ML estimates for possibly hypothetical materials.

Ba$_{3}$BN$_{3}$ (P4/mmm, No. 123), $\mathrm{V_{N}}$ by ML-r2SCAN with HSE06 band edges (remark: further charges may be stable) -> E(+/0) - E$_{VBM}$ 1.3 eV
TiRaO$_{3}$ (R3m, No. 160), $\mathrm{O_{i}}$ by ML-HSE06 hybrid DFT (remark: further charges may be stable) -> E(+/0) - E$_{VBM}$ 0.9 eV
MgTe (P6$_{3}$/mmc, No. 194), $\mathrm{I_{Te}}$ by ML-HSE06 hybrid DFT (remark: further charges may be stable) -> E(+/0) - E$_{VBM}$ 1.5 eV
InCuS$_{2}$ (P-4m2, No. 115), $\mathrm{Cl_{S}}$ by ML-HSE06 hybrid DFT (remark: further charges may be stable) -> E(+/0) - E$_{VBM}$ 1.1 eV
Ca3WO6 (R-3), Ni on W's site by ML-DD-RSH-CAM (remark: further charges may be stable) -> E(+/0) - E$_{VBM}$ 2.3 eV
BSc$_{3}$O$_{6}$ (Ia-3, No. 206), $\mathrm{B_{i}}$ by ML-HSE06 hybrid DFT (remark: further charges may be stable) -> E(+/0) - E$_{VBM}$ 4.5 eV
RbCu2I3 (Cmcm), I vacancy by ML-r2SCAN+rVV10 with HSE06 band edges (remark: further charges may be stable) -> E(+/0) - E$_{VBM}$ 1.5 eV
BaSr2CaSe4 (P2/m), interstitial Se by ML-r2SCAN+rVV10 with HSE06 band edges (remark: further charges may be stable) -> E(+/0) - E$_{VBM}$ 0.3 eV
Tl$_{3}$AgO$_{5}$N$_{5}$ (P2$_{1}$/c, No. 14), $\mathrm{V_{O}}$ by ML-HSE06 hybrid DFT (remark: further charges may be stable) -> E(+/0) - E$_{VBM}$ 1.0 eV
AlIn$_{2}$Sb$_{3}$ (I-4m2, No. 119), $\mathrm{Sn_{In}}$ by ML-r2SCAN+rVV10 with HSE06 band edges (remark: further charges may be stable) -> E(+/0) - E$_{VBM}$ 0.9 eV
IrPTe (Pbca, No. 61), $\mathrm{S_{P}}$ by ML-HSE06 hybrid DFT (remark: further charges may be stable) -> E(+/0) - E$_{VBM}$ 1.4 eV
Y$_{4}$Si$_{2}$O$_{7}$S$_{3}$ (I4$_{1}$/amd, No. 141), $\mathrm{F_{S}}$ by ML-HSE06 hybrid DFT (remark: further charges may be stable) -> E(+/0) - E$_{VBM}$ 3.5 eV
Nb2Pd3O8 (Pbam), Nb on Pd's site by ML-HSE06 hybrid DFT (remark: further charges may be stable) -> E(+/0) - E$_{VBM}$ 1.6 eV
Bi$_{4}$Ni$_{4}$Hf$_{3}$ (I-42m, No. 121), $\mathrm{Te_{Bi}}$ by ML-HSE06 hybrid DFT (remark: further charges may be stable) -> E(+/0) - E$_{VBM}$ 0.5 eV
SnCuYSe$_{2}$S (Cmcm, No. 63), $\mathrm{Fe_{Sn}}$ by ML-HSE06 hybrid DFT (remark: further charges may be stable) -> E(+/0) - E$_{VBM}$ 0.1 eV
GaCsSb4 (Pnma), Sb_Cs by ML-r2SCAN+rVV10 with HSE06 band edges (remark: further charges may be stable) -> E(+/0) - E$_{VBM}$ 0.2 eV